Surrogate-model predictions

{"formula": "MAX-phase V2GaC (0001)/trigonal MgBe2N2 (0001)", "xc": "ML-r2SCAN+rVV10", "remark": "this method failed a lab check: work of separation", "work of separation W_sep [J/m^2]": 3.92}
{"formula": "cubic YPd3 (111)/hexagonal Pt2Ge (11-21)", "xc": "ML-r2SCAN+rVV10", "work of separation W_sep [J/m^2]": 3.12}
{"formula": "Cmcm NiB(111) on Fm-3m Li2Te(111)", "xc": "ML-r2SCAN+rVV10", "remark": "this method failed a lab check: work of separation", "work of separation W_sep [J/m^2]": 0.65}
{"formula": "rhombohedral cadmium chloride (0001)/cubic aluminum arsenide (111)B", "xc": "ML-r2SCAN+rVV10", "work of separation W_sep [J/m^2]": 0.43}